Surrogate-model predictions for materials that may not exist (not first-principles results):

Formula & Space group & Case & Theory & Remark & Result \\
\hline
BaHgTe2 & P312 & - & ML-r2SCAN+rVV10 & - & bulk modulus 24 GPa \\
tetragonal Na$_4$O$_5$Rh & No. 79 & - & ML-r2SCAN & - & mean electron mass 17 electron masses \\
Ca(111)/Li$_2$O(110) & - & - & ML-r2SCAN+rVV10 & this method failed a lab check & work of separation 0.9 J/m² \\
orthorhombic As$_2$InK$_2$Li & No. 64 & Li vacancy (VLi), Δμ at the growth limit of lowest defect ΔH$_f$ & ML-r2SCAN+rVV10 with HSE06 band edges & further charges may be stable & formation energy with Fermi level in mid gap 0.3 eV \\
amorphous Pb58Ti42 oxide & - & - & ML-r2SCAN+rVV10 & a learned potential made the glass & formation energy -2.3 eV/atom \\
monolayer MoSi2N4 on ZrSiS & - & - & ML-r2SCAN+rVV10 with HSE06 band edges & this method failed a lab check & electron barrier 1.3 eV \\
orthorhombic CHf$_3$P & No. 63 & - & ML-r2SCAN & - & mean linear thermal expansion at 300 K 6 ppm/K \\
LaAg2Sn & Fm-3m & (331) surface & ML-r2SCAN & - & surface energy 0.8 J/m² \\
β-In0.25Ga1.75O3/β-Al1.5Ga0.5O3 on β-In0.25Ga1.75O3(010) & - & - & an ML model of a dielectric-dependent hybrid + SOC & this method failed a lab check & electron barrier from the first layer into the second 1.6 eV \\
orthorhombic AlO$_3$Ru & No. 62 & - & ML-PBEsol+U & - & static permittivity 17 \\
non-crystalline BaO–TiO$_2$–La$_2$O$_3$–ZrO$_2$ (45.8 mol% BaO, 30.2 mol% TiO$_2$, 11.7 mol% La$_2$O$_3$, 12.3 mol% ZrO$_2$) & - & - & ML-r2SCAN with HSE06's shift & a learned potential made the glass; this method failed a lab check & estimated Tauc gap 4.8 eV \\
monoclinic CuFeGe$_3$O$_{10}$Zr & No. 10 & - & ML-r2SCAN+U & without LO-TO splitting & top optical phonon 885 cm⁻¹ \\